Zn₀.₆Bi₀.₂₃La₀.₁₇ glass by ML-DFT-r2SCAN (remark: a learned potential made the glass; the modulus is about 15% above a fully relaxed glass's) => Young's modulus (Y) 49.5 GPa
HoSc₄Mg₅(111) slab (space group No. 123) by ML-DFT-r2SCAN => electron work function 3.48 eV
Co (space group No. 223), isolated S solute atom by ML-DFT-r2SCAN => heat of solution ΔH_sol from the pure element 0.45 eV
Sm₇Pt₂S₂(100) slab (space group No. 129) by ML-r2SCAN+rVV10 => surface energy γ 1.14 J/m2
La₂YAg₂Bi₃Te₁₀ (space group No. 1) by ML-DFT-HSE06 => predicted band-gap energy 1.17 eV
Mg₃TeSe₂(001) slab (space group No. 71) by ML-r2SCAN+rVV10 => VBM depth below vacuum 5.24 eV
Sm3(BO3)S3 (space group P-1) by ML-r2SCAN, quasi-harmonic to first order => r2SCAN-calculated average linear thermal expansivity at room temperature 9.7 ×10⁻⁶ K⁻¹
Zr (space group P63/mmc), dilute Ir solute by ML-DFT-r2SCAN => heat of solution ΔH_sol from the pure element -0.59 eV